Crystal; Method; Remark; CBO (second layer − the first layer) [eV]
In0.3125Ga0.6875As0.0625Sb0.9375/In0.8125Al0.1875As0.9375Sb0.0625 on In0.125Al0.875As(110); ML-HSE06+SOC; this method failed a lab check; -0.14